ML estimates for materials that may not exist.

ML-r2SCAN+rVV10 predicts that Rb3KTl2I6 [C2/m] has a conduction-band effective mass of 0.55 m_e. ML-r2SCAN+U predicts that Ni2MnSbO6 [P1] has a conduction-band effective mass of 3.4 m_e. ML-HSE06 with spin-orbit coupling where it matters, over all directions gives GaGeSe [R-3m] a conduction-band effective mass of 0.109 m_e. ML-r2SCAN+U predicts that Mg2ScMoO6 [P1] has a conduction-band effective mass of 3.9 m_e. ML-r2SCAN meta-GGA predicts that Bi2CuTaO6 [P21/c] has a conduction-band effective mass of 0.69 m_e. ML-r2SCAN+rVV10 gives Ba6Te5S [C2/m] a conduction-band effective mass of 0.39 m_e. ML-r2SCAN meta-GGA predicts that Gd2Hf2O7 [Pnma] has a conduction-band effective mass of 2.00 m_e. ML-r2SCAN meta-GGA predicts that NaNbSe2 [Ia-3] has a conduction-band effective mass of 0.76 m_e.